Calculated results with some random noise added

## α-Al2O3 in R-3c, complex of the oxygen vacancy and a vacant oxygen site
approximate HSE06 results
remark: v_O–v_O(-4) may not be converged; the host may rearrange around v_O–v_O(-4)
location of ε(-2/-4) above the valence band edge: 8.35 eV

## zircon, ZrSiO4, Al occupying one Si site directly beside the Al-on-Si substitution
approximate HSE06 results
remark: the host may rearrange around Al_Si–Al_Si(+1)
+1/0 level, VBM-referenced: 1.03 eV